Calculated results with some random noise added

{"compound": "monoclinic HfO2", "space_group": "P21/c", "system": "Ba on Hf's site next to N on O's site", "method": "approximate HSE06", "remark": "Ba_Hf–N_O(+4) may not be converged; the host may rearrange around Ba_Hf–N_O(+4); the host may rearrange around Ba_Hf(+1); a lower state of Ba_Hf(+1) may be missing; the host may rearrange around N_O(+6); N_O(+6) may not be converged", "binding energy (positive if they attract) (Fermi level at the host's own trapped hole's level) [eV]": 1.01}
{"compound": "GaN (gallium nitride)", "system": "carbon–manganese complex (C_Ga–Mn_Ga)", "method": "approximate HSE06", "binding energy (positive if they attract) (C_Ga(+1) + Mn_Ga(+2) → C_Ga–Mn_Ga(+3)) [eV]": 0.47}